Output of a DFT surrogate for possibly hypothetical materials (not calculations).

1. (01-15) In2BiTe surface (space group R-3m, rhombohedral): ML-RPBE E_vac − E_F 4.2 eV